Estimated by a model fitted to DFT

We ran ML-estimated HSE06 on the O_Al-V_O pair in θ-Al2O3 (remark: shallow levels aren't counted) and found that its thermodynamic charge transition level (+2/+1) from the valence band is 1.69 eV.

We ran ML-predicted HSE06 on the Ta_Hf-Fe_i pair in HfZrO4 in Pc (an ordered alloy) (remark: shallow levels aren't counted) and found that its transition level above valence band (+4/+3) is 1.61 eV.

We ran surrogate HSE06 on the nearest-neighbour configuration of a single Lu atom replacing Hf and the N-on-O substitution in m-HfO2 (remark: shallow levels aren't counted) and found that its thermodynamic charge transition level (+5/+4) from the valence band is 0.33 eV.

When substitutional nitrogen on the oxygen sublattice beside a Br_O substitution in α-quartz SiO2 in P3221 is calculated with surrogate HSE06 (remark: shallow levels aren't counted), the transition level for 0/-2 relative to the VBM is 6.83 eV.

When an interstitial Li atom and F at an interstitial site side by side in monoclinic ZrO2 is calculated with ML-HSE06 (remark: shallow levels aren't counted), the +1/0 level, VBM-referenced is 1.08 eV.

When S on C's site next to interstitial Cr in 3C-SiC in F-43m is calculated with surrogate HSE06 (remark: shallow levels aren't counted), the energy of the +4/+3 transition above the valence band top is 0.21 eV.

When As on In's site next to Ga on O's site in bixbyite In2O3 is calculated with ML-HSE06 (remark: shallow levels aren't counted), the transition level above valence band (+7/+5) is 0.62 eV.

We ran surrogate HSE06 on the 1NN complex of one Br atom in place of a host O atom with Ti substituting for Ga in β-Ga2O3 (remark: shallow levels aren't counted) and found that its ε(+2/+1) referenced to the valence band edge is 2.95 eV.

When carbon in place of one cerium atom beside an aluminum atom occupying a cerium site in fluorite CeO2 is calculated with estimated HSE06 (remark: shallow levels aren't counted), the 0/-1 level, VBM-referenced is 1.15 eV.

We ran ML-estimated HSE06 on the As_N-N_i pair in wurtzite AlN (remark: shallow levels aren't counted) and found that its +1/0 charge-state transition energy above the VBM is 2.39 eV.

When Cu on Ga's site next to a vacancy of Ga in wurtzite GaN is calculated with surrogate HSE06 (remark: shallow levels aren't counted), the E(-1/-2) − E_VBM is 1.88 eV.

We ran surrogate HSE06 on a carbon interstitial paired with an iron interstitial in silicon (remark: shallow levels aren't counted) and found that its transition level above valence band (+1/0) is 0.33 eV.

When Li on Si's site next to Sn on Si's site in β-Si3N4 is calculated with estimated HSE06 (remark: shallow levels aren't counted), the +1/0 thermodynamic level (from VBM) is 0.35 eV.

We ran ML-HSE06 on the nearest-neighbour pair of substitutional Si on the Zn site and Si substituting for Zn in zinc-blende ZnTe (remark: shallow levels aren't counted) and found that its position of the +2/0 level above the VBM is 1.26 eV.

We ran surrogate HSE06 on Sr on Hf's site next to W on Hf's site in hafnon, HfSiO4 (remark: shallow levels aren't counted) and found that its transition level above valence band (-3/-4) is 6.89 eV.

When Cl at an O site paired with substitutional In on the Sn sublattice in cassiterite (SnO2) is calculated with ML-HSE06 (remark: shallow levels aren't counted), the transition level above valence band (+3/+1) is 0.1 eV.

When an interstitial Mn atom next to the Be_B substitutional defect in cubic BN is calculated with ML-HSE06 (remark: shallow levels aren't counted), the +2/+1 thermodynamic level (from VBM) is 1.44 eV.

We ran ML-predicted HSE06 on substitutional Ga on the Y site directly beside an interstitial O atom in bixbyite Y2O3 (remark: shallow levels aren't counted) and found that its transition level above valence band (+1/0) is 1.02 eV.

We ran ML-predicted HSE06 on interstitial O directly beside one N atom in place of a host O atom in wurtzite BeO (remark: shallow levels aren't counted) and found that its ε(+3/+2) above the valence band maximum is 0.53 eV.

When Be at an interstitial site immediately neighbouring Re occupying one Ga site in InGaZnO4 in P2/m (an ordered alloy) is calculated with ML-estimated HSE06 (remark: shallow levels aren't counted), the ε(+2/+1) − E_V is 2.87 eV.

We ran surrogate HSE06 on beryllium on the magnesium site paired with lithium replacing a magnesium atom in periclase (MgO) (remark: shallow levels aren't counted) and found that its location of ε(+1/0) above the valence band edge is 0.15 eV.